These calculated values have been blurred a little, so none is exact.

Going by approximate r2SCAN+rVV10 with HSE06 band edges, the valence band offset (Mo0.25W0.75S2 relative to PtSe2) for PtSe2 on Mo0.25W0.75S2 (remark: this method failed a lab check: barrier for holes) should be -0.21 eV.
For ZrNBr on BiClTe (remark: this method failed a lab check: barrier for holes), the approximate r2SCAN+rVV10 with HSE06 band edges valence band offset (BiClTe relative to ZrNBr) is 0.46 eV.
Estimated valence band offset (Bi2Te2S relative to SnSb2Te4) for SnSb2Te4 on Bi2Te2S (remark: unreliable, as it has next to no gap; this method failed a lab check: barrier for holes) (approximate r2SCAN+rVV10 with HSE06 band edges): about -0.77 eV.
Going by approximate r2SCAN+rVV10 with HSE06 band edges, the valence band offset (PtTe2 relative to PtSTe) for a PtSTe/PtTe2 van der Waals heterostructure (remark: this method failed a lab check: barrier for holes) should be about 0.3 eV.
If approximate r2SCAN+rVV10 with HSE06 band edges is used for ZrSSe on PtTe2 (remark: unreliable, as it has next to no gap; this method failed a lab check: barrier for holes), the resulting valence band offset (PtTe2 relative to ZrSSe) is 1.29 eV.
The approximate r2SCAN+rVV10 with HSE06 band edges functional places the valence band offset (Mo0.75W0.25S2 relative to HgI2) for HgI2 on Mo0.75W0.25S2 (remark: this method failed a lab check: barrier for holes) at 0.66 eV.
The entry for a MoSe2/GaS van der Waals heterostructure (remark: this method failed a lab check: barrier for holes) records the approximate r2SCAN+rVV10 with HSE06 band edges valence band offset (GaS relative to MoSe2) as about -1.3 eV.
The approximate r2SCAN+rVV10 with HSE06 band edges data give the valence band offset (Mo0.5W0.5S2 relative to WSeS) for WSeS on Mo0.5W0.5S2 (remark: this method failed a lab check: barrier for holes) as 0.22 eV.
What does approximate r2SCAN+rVV10 with HSE06 band edges give for the valence band offset (phosphorene relative to ZnPS3) of a ZnPS3/phosphorene van der Waals heterostructure (remark: this method failed a lab check: barrier for holes)? 1.45 eV.
The entry for a MoSTe/MoSSe van der Waals heterostructure (remark: this method failed a lab check: barrier for holes) records the approximate r2SCAN+rVV10 with HSE06 band edges valence band offset (MoSSe relative to MoSTe) as -0.9 eV.
The predicted valence band offset (arsenene relative to ZnPS3) for ZnPS3 on arsenene (remark: this method failed a lab check: barrier for holes), using approximate r2SCAN+rVV10 with HSE06 band edges, is 1.0 eV.
The approximate r2SCAN+rVV10 with HSE06 band edges functional places the valence band offset (In2Se3-tet relative to MoTe2) for a MoTe2/In2Se3-tet van der Waals heterostructure (remark: this method failed a lab check: barrier for holes) at -0.93 eV.
Method: approximate r2SCAN+rVV10 with HSE06 band edges; property: valence band offset (PbI2 relative to CdI2); structure: a CdI2/PbI2 van der Waals heterostructure (remark: this method failed a lab check: barrier for holes); value: about -0.41 eV.
For a Mg(OH)2/MoSe2 van der Waals heterostructure (remark: this method failed a lab check: barrier for holes), approximate r2SCAN+rVV10 with HSE06 band edges gives the valence band offset (MoSe2 relative to Mg(OH)2) as -0.37 eV.
For a WTe2/WSSe van der Waals heterostructure (remark: this method failed a lab check: barrier for holes), approximate r2SCAN+rVV10 with HSE06 band edges gives the valence band offset (WSSe relative to WTe2) as about -0.7 eV.
